These calculated values have been blurred a little, so none is exact

α-Al2O3, nearest-neighbour configuration of F at a site normally held by O and substitutional Cl on the O site by approximate HSE06 (remark: a lower state of Cl_O–F_O(+3) may be missing) -> energy gain upon Cl_O(+1) + F_O(+1) + h⁺ → Cl_O–F_O(+3) 0.23 eV
monoclinic Ga2O3, Mg_Ga-Si_Ga complex by approximate HSE06 -> binding energy of the pair in charge state +1 0.63 eV
wurtzite AlN (space group P63mc), B on Al's site next to Zr on Al's site by approximate HSE06 -> binding energy for all-neutral constituents 0.53 eV
wurtzite ZnO (space group P63mc), missing O atom beside Cu on the Zn site by approximate HSE06 -> binding energy of the +2 complex 0.75 eV